{"formula": "Pb(111) on In2O3(0001) (corundum structure)", "xc": "ML-r²SCAN+rVV10 with HSE06 band edges", "electron barrier [eV]": -0.31}